# Values estimated by a neural network for real and hypothetical materials (not first-principles results)

We ran ML-r2SCAN with hybrid band edges on the a-Al$_{0.5}$Ba$_{0.5}$O$_{0.76}$N$_{0.33}$/4H-SiC insulator-semiconductor interface (remark: a learned potential made the glass; this method failed a lab check) and found that its conduction band discontinuity ΔE$_{c}$ (positive if higher in Al$_{0.5}$Ba$_{0.5}$O$_{0.76}$N$_{0.33}$) is 0.1 eV.

We ran ML-r2SCAN on a-Al–Ge–La–Nb–O (14.1 at.% Al, 9.4 at.% Ge, 7.6 at.% La, 5.1 at.% Nb and 63.9 at.% O) (remark: a learned potential made the glass) and found that its static dielectric constant ε$_{0}$ is 13.

We ran ML-r2SCAN+rVV10 on a (10-14) slab of rhombohedral ordered Ta$_{0.5}$Nb$_{0.5}$VSbTe$_{6}$ (space group R3m, #160) and found that its work function Φ is 4.9 eV.

When Zn(0001) on SnO2(101) (rutile structure) is calculated with ML-r2SCAN+rVV10 with HSE06 band edges, the φ$_{Bn}$ is -0.3 eV.

We ran ML-r2SCAN+D3 on amorphous Si40Sb23Se25Te12 (remark: a learned potential made the glass) and found that its formation energy per atom is -0.1 eV atom⁻¹.

We ran ML-HSE06 on monoclinic KBiW$_{2}$S$_{8}$ (space group C2/c, #15) and found that its estimated band gap is 2.0 eV.

We ran ML-r2SCAN+rVV10 on a-Al–B–Si–Sr–O (27.1 at.% Al, 8 at.% B, 2.8 at.% Si, 2 at.% Sr and 60.2 at.% O) (remark: a learned potential made the glass) and found that its gravimetric density is 2.9 g/cc.

We ran ML-r2SCAN with HSE06 band edges on a lanthanum-on-phosphorus antisite in monoclinic Ca$_{2}$LaPO$_{6}$ (space group Pc, #7) (in the growth that favours it most) (remark: further charges may be stable) and found that its defect formation energy with E$_{F}$ halfway between the VBM and CBM is 2.2 eV.

When amorphous Cu85Fe15 oxynitride with 20% N is calculated with ML-r2SCAN with HSE06's shift (remark: a learned potential made the glass; this method failed a lab check), the estimated E$_{Tauc}$ is 2.8 eV.

We ran ML-PBEsol on lanthanum silver tin oxide (La4AgSnO) (space group Cmcm, #63) and found that its formation energy per atom is -1.1 eV atom⁻¹.

When hexagonal La$_{7}$Mo$_{3}$ (space group P6$_{3}$mc, #186) is calculated with ML-r2SCAN, the Drude plasma energy ħΩ_p is 1.7 eV.

When a (10-1) slab of triclinic Ti$_{5}$V$_{2}$C$_{7}$ (space group P-1, #2) is calculated with ML-r2SCAN, the work function Φ is 4.1 eV.

We ran ML-r2SCAN on amorphous Si58Sr28Y14 oxide (remark: a learned potential made the glass) and found that its estimated gap with tail states is 4.5 eV.

We ran ML-r2SCAN on monoclinic KHSO$_{4}$ (monopotassium sulfate) (space group P2$_{1}$/c, #14) and found that its valence-band hole effective mass is 23 m₀.

When the V-terminated cubic perovskite-type SrVO$_{3}$(001)/Li(110) interface is calculated with ML-r2SCAN+rVV10 (remark: this method failed a lab check), the work of separation (WoS) is 2.6 J m-2.

When interstitial N in SrSiN2 (space group P21/c) is calculated with ML-HSE06 (remark: further charges may be stable), the (-/0) CTL above the VBM is 1.7 eV.